Neural-network predictions (not calculations).

Task: estimate the ML model of the study of a defect (r2SCAN, against HSE06's band edges) result for Al-site Zn in sodium calcium aluminum phosphide (Na3Ca3AlP4) (space group P63mc, #186) (remark: further charges may be stable).
Answer: defect's formation energy in mid-gap, under the growth that favours it 0.14 eV

Q: What does ML-r2SCAN with HSE06 band edges give for the Ru vacancy in sodium magnesium ruthenium hydride (NaMg2RuH7) (space group P63/mmc, #194) (in the growth that favours it most) (remark: further charges may be stable)?
A: The formation energy with Fermi level in mid gap is 2.13 eV.

Task: estimate the ML-r2SCAN+rVV10 with HSE06 band edges result for the Te vacancy in potassium silver telluride (KAgTe) (space group Pnma, #62) (in the growth that favours it most) (remark: further charges may be stable).
Answer: formation energy with Fermi level in mid gap 2.01 eV

Task: estimate the ML-r2SCAN+rVV10 with HSE06 band edges result for a Si-on-S antisite defect in Rb2SiS3 (space group Imm2, #44) (in the growth that favours it most) (remark: further charges may be stable).
Answer: formation energy with Fermi level in mid gap 2.67 eV

Task: estimate the ML-r2SCAN with HSE06 band edges result for Bi-site Sn in β-bismuth oxide (in the growth that favours it most) (remark: further charges may be stable).
Answer: formation energy with Fermi level in mid gap 1.04 eV

Q: What does ML-r2SCAN with HSE06 band edges give for Te-site F in IrSbTe (space group P213, #198) (in the growth that favours it most) (remark: further charges may be stable)?
A: The formation energy with Fermi level in mid gap is 2.17 eV.

Task: estimate the ML-r2SCAN+rVV10 with HSE06 band edges result for Nd on Mg's site in MgTe (space group P63mc) (in the growth that favours it most) (remark: further charges may be stable).
Answer: formation energy with Fermi level in mid gap 0.89 eV

Q: What does ML-r2SCAN+rVV10 with HSE06 band edges give for Sn-site Al in SnMgAsP (space group I212121, #24) (in the growth that favours it most) (remark: further charges may be stable)?
A: The formation energy with Fermi level in mid gap is 0.66 eV.

Task: estimate the ML-r2SCAN+rVV10 with HSE06 band edges result for Zn vacancy in K2Zn3S4 (space group P2/c) (in the growth that favours it most) (remark: further charges may be stable).
Answer: formation energy with Fermi level in mid gap 0.47 eV

Q: What does ML-r2SCAN with HSE06 band edges give for Sn on Ga's site in Ga3AlN4 (space group Pm) (in the growth that favours it most) (remark: further charges may be stable)?
A: The formation energy with Fermi level in mid gap is 1.21 eV.

Task: estimate the ML-r2SCAN with HSE06 band edges result for the Ti vacancy in beryllium titanium nitride (Be5TiN4) (space group R3m, #160) (in the growth that favours it most) (remark: further charges may be stable).
Answer: formation energy with Fermi level in mid gap 1.06 eV

Task: estimate the ML-r2SCAN+rVV10 with HSE06 band edges result for the Sn vacancy in tin selenide (SnSe) (space group Pnma, #62) (in the growth that favours it most) (remark: further charges may be stable).
Answer: formation energy with Fermi level in mid gap 0.64 eV

Q: What does ML-r2SCAN with HSE06 band edges give for P on Si's site in Y2Si2O7 (space group P21/c) (in the growth that favours it most) (remark: further charges may be stable)?
A: The formation energy with Fermi level in mid gap is 0.03 eV.

Task: estimate the ML model of the study of a defect (r2SCAN, against HSE06's band edges) result for Al on Ge's site in BeGeAsP (space group Cc) (remark: further charges may be stable).
Answer: defect's formation energy in mid-gap, under the growth that favours it 0.04 eV

Q: What does ML-r2SCAN with HSE06 band edges give for Nb on Mg's site in Mg2TaN3 (space group C2/m) (in the growth that favours it most) (remark: further charges may be stable)?
A: The formation energy with Fermi level in mid gap is -1.25 eV.

Q: What does an ML model of the study of a defect (r2SCAN+rVV10, against HSE06's band edges) give for interstitial Ag in Gd6TeS2O6 (space group P63/mmc) (remark: further charges may be stable)?
A: The defect's formation energy in mid-gap, under the growth that favours it is 2.43 eV.

Task: estimate the ML-r2SCAN with HSE06 band edges result for Ta-site Hf in gamma-tantalum oxynitride (in the growth that favours it most) (remark: further charges may be stable).
Answer: formation energy with Fermi level in mid gap 1.33 eV

Task: estimate the ML-r2SCAN with HSE06 band edges result for a Zn-on-Hg antisite defect in MoHg2NiZnTi11O30 (space group P4/mmm, #123) (in the growth that favours it most) (remark: further charges may be stable).
Answer: formation energy with Fermi level in mid gap 0.42 eV

Q: What does ML-r2SCAN with HSE06 band edges give for In-site Mg in strontium indium gallium oxide (SrIn2Ga4O9) (space group Cmmm, #65) (in the growth that favours it most) (remark: further charges may be stable)?
A: The formation energy with Fermi level in mid gap is 1.13 eV.

Task: estimate the ML-r2SCAN with HSE06 band edges result for Pt on Sr's site in SrCa3Ge2 (space group Pmc21) (in the growth that favours it most) (remark: further charges may be stable).
Answer: formation energy with Fermi level in mid gap 2.13 eV

Q: What does ML-r2SCAN with HSE06 band edges give for P-site Ge in strontium phosphide (SrP3) (space group C2/m, #12) (in the growth that favours it most) (remark: further charges may be stable)?
A: The formation energy with Fermi level in mid gap is 0.53 eV.

Task: estimate the ML-r2SCAN+rVV10 with HSE06 band edges result for the Cd vacancy in magnesium mercury cadmium sulfide (MgHg2Cd2S5) (space group I-4m2, #119) (in the growth that favours it most) (remark: further charges may be stable).
Answer: formation energy with Fermi level in mid gap 1.86 eV

Q: What does an ML model of the study of a defect (r2SCAN+rVV10, against HSE06's band edges) give for the Ni interstitial in SiTeS (space group P21/c, #14) (remark: further charges may be stable)?
A: The defect's formation energy in mid-gap, under the growth that favours it is 1.27 eV.

Task: estimate the ML-r2SCAN with HSE06 band edges result for Na-site Li in sodium orthogermanate (Na4GeO4) (space group P-1, #2) (in the growth that favours it most) (remark: further charges may be stable).
Answer: formation energy with Fermi level in mid gap 0.14 eV